orthorhombic RbKP3 in Fmmm, No. 69 / ML-HSE06 with spin-orbit coupling where it matters, averaged at 300 K, over all directions / avg. mh* at the HSE06 level 0.63 m0
tetragonal Ra3TeO6 in P4_2/mnm, No. 136 / ML-DFT (r2SCAN) / hole effective mass mp* 3.4 m0
Na2ZnSnSe4 in I-42m / ML-r2SCAN+rVV10 / hole effective mass mp* 0.87 m0
Co3Mo(PO4)4 in Pm / ML-r2SCAN+U / hole effective mass mp* 6.4 m0
triclinic ZnIn3AsSe4 in P1, No. 1 / ML-r2SCAN+rVV10 / hole effective mass mp* 0.63 m0
orthorhombic AsTeO4Br in Pmmn, No. 59 / ML-r2SCAN+rVV10 / hole effective mass mp* 1.66 m0
monoclinic BaSn2F6 in C2/c, No. 15 / ML-DFT (r2SCAN) / hole effective mass mp* 2.69 m0
Ta2NbO8 in C2 / ML-DFT (r2SCAN) / hole effective mass mp* 3.4 m0
monoclinic Ga2Po2O in Cc, No. 9 / ML-r2SCAN+rVV10 / hole effective mass mp* 0.43 m0
monoclinic Li2CdAl4Te8 in C2, No. 5 / ML-r2SCAN+rVV10 / hole effective mass mp* 0.92 m0
monoclinic NaAl7O2N6 in P2/m, No. 10 / ML-DFT (r2SCAN) / hole effective mass mp* 2.18 m0
tetragonal MgZnGeO4 in P4_122, No. 91 / ML-DFT (r2SCAN) / hole effective mass mp* 2.76 m0
Ba2Co2O5 in I4/mmm / ML-r2SCAN+U / hole effective mass mp* 1.71 m0
hexagonal CaCo3(Ta2O7)2 in P6_3/mmc, No. 194 / ML-r2SCAN+U / hole effective mass mp* 8.2 m0
HfAu2Ti4Sb4 in I-42m / ML-DFT (r2SCAN) / hole effective mass mp* 1.72 m0
trigonal Pu(HPO3)2 in P-3m1, No. 164 / ML-r2SCAN+rVV10 / hole effective mass mp* 5.6 m0
orthorhombic Li2GaFeSb4O14 in Pnna, No. 52 / ML-r2SCAN+U / hole effective mass mp* 4.9 m0
FeSc(SbO4)2 in I-4m2 / ML-r2SCAN+U / hole effective mass mp* 2.63 m0
triclinic cadmium pyroniobate in P-1, No. 2 / ML-DFT (r2SCAN) / hole effective mass mp* 4.2 m0
cubic RbTlS4 in Im-3m, No. 229 / ML-r2SCAN+rVV10 / hole effective mass mp* 0.88 m0
triclinic CuTe4Se12S2Br8 in P-1, No. 2 / ML-r2SCAN+rVV10 / hole effective mass mp* 4.6 m0
cubic rubidium hafnium chloride in Fm-3m, No. 225 / ML-r2SCAN+rVV10 / hole effective mass mp* 1.89 m0
LaBi15O24 in Pm / ML-r2SCAN, averaged at 300 K, over all directions / mean hole effective mass mh* 4.2 m0
monoclinic BaLaCuS3 in P2_1/m, No. 11 / ML-r2SCAN+rVV10 / hole effective mass mp* 1.82 m0
Mg19P2N10Te in P63/mmc / ML-DFT (r2SCAN) / hole effective mass mp* 1.97 m0
monoclinic C4H6O7Ca in P2_1, No. 4 / ML-r2SCAN+rVV10 / hole effective mass mp* 7.9 m0
C12H11BrO4S in P-1 / ML-r2SCAN+rVV10 / hole effective mass mp* 7.5 m0
triclinic ZrF4·3H2O in P-1, No. 2 / ML-DFT (r2SCAN) / hole effective mass mp* 17.6 m0
monoclinic C2H9Cl2N5 in P2_1/c, No. 14 / ML-r2SCAN+rVV10 / hole effective mass mp* 6.8 m0
C14H14ClNO2S in P-1 / ML-r2SCAN+rVV10 / hole effective mass mp* 11.1 m0
rhombohedral cobalt oxyhydroxide in R3m, No. 160 / ML-DFT (r2SCAN) / hole effective mass mp* 4.0 m0
(Li5O2)(BF4) in P21/c / ML-r2SCAN+rVV10 / hole effective mass mp* 9.4 m0